Estimates, from a fitted model

For each compound: ML-estimated Young's modulus [GPa]; ML-estimated incompressibility [GPa]; ML-estimated thermal conductivity [W/(m K)]
Ta0.33Fe0.335Al0.325In0.01 243 192 7.3
Gd0.98Ca0.02CrO3 252 201 4.10
Ag2Se0.4O0.6 40.8 72 0.55
Tm0.3Ho0.7 66 42.4 9.4
CaZnSi 99 60 4.09
Hf5Cr2C3 243 175 11.6
hafnium pyroarsenate 113 75 5.8
MgLi2GeO4 116 82 7.8
Zr2Ni0.5Ru0.5 77 118 7.5
Nb0.066Ta0.264Fe0.22Al0.45 260 176 7.9
Ho2SnO 112 92 12.7
Ti2SnSi 164 119 16.2
Pt0.83Rh0.17 195 268 51
MnV2 197 192 29.0
ErH1.9B0.1 131 84 29.1
Nb6AuSiC4 292 220 15.5
MnPr 48.1 43.3 5.7
K0.27Na0.73NbO3 (R3c) 129 121 2.44
LaAl0.6Pd4.4 143 133 35.3
Ni0.9Mn0.1 222 180 79
TlC4O4H2 (C2/c) 25.0 20.6 1.59
LaFe 48.2 48.4 5.6
CeFe4O12 (Im-3) 150 116 4.81
Er0.667Yb0.3468Al0.3202Lu0.667Si2O7 197 163 4.39